Estimates, from a fitted model

Columns: ML-estimated band gap [eV]; ML-estimated formation energy [eV/at.]; ML-estimated Young's modulus [GPa]; ML-estimated modulus of compression [gigapascals]; ML-estimated average volume per atom [Å³ per atom]
MnSiSe3 = 2.19, -0.70, 48.4, 37.0, 23.3
CoRbGeS4 (P21) = 2.12, -0.80, 33.1, 23.6, 25.0
K2In3Ag0.15Cu0.85Se6 = 1.60, -0.86, 33.5, 26.5, 29.2
As4SnSe7 = 1.17, -0.20, 45.4, 33.4, 24.8
YB12SeS3 = 2.38, -0.56, 219, 120, 11.69
Bi2K4S5 = 1.76, -0.98, 29.3, 21.1, 29.7
Nb0.06Ti0.94S2 = 0.67, -1.43, 68, 46.0, 19.16
Fe3CsO5 = 2.12, -1.76, 96, 84, 14.77
MgLiNaS2 (P-3m1) = 4.26, -1.55, 64, 43.9, 18.87
InZn2AlO5 = 3.59, -2.30, 166, 169, 11.44
P4Ge4Ru = 1.46, -0.33, 173, 105, 17.85
K0.92Na0.08F = 10.34, -2.95, 41.4, 32.3, 18.75
MgCs2Si3Se8 = 2.90, -1.02, 24.4, 18.3, 30.3
KSmSiSe4 = 2.60, -1.43, 34.0, 24.5, 28.3
CrS0.6Si0.4Te3 (R-3) = 0.24, -0.33, 45.0, 36.3, 26.2
GaRbSe2 = 2.71, -1.12, 29.5, 23.8, 30.2
Tb4Si2.94Sn0.06S12 = 2.84, -1.65, 72, 59, 21.9
Cr0.05Fe0.95LaO3 (Pnma) = 2.08, -2.87, 202, 169, 12.09
Ba3Ag2Sn2O8 = 2.79, -2.10, 106, 99, 16.14
ScSrCl5 = 5.21, -2.56, 32.2, 25.1, 26.9
Er4Si3H6S6O9 = 4.22, -2.21, 88, 64, 13.54
HgGaInO4 = 2.49, -1.63, 126, 156, 12.87
BeCaBaP2 = 1.44, -1.07, 85, 54, 23.3
CdBiI0.6Cl0.4O2 = 2.69, -1.21, 53, 44.8, 20.2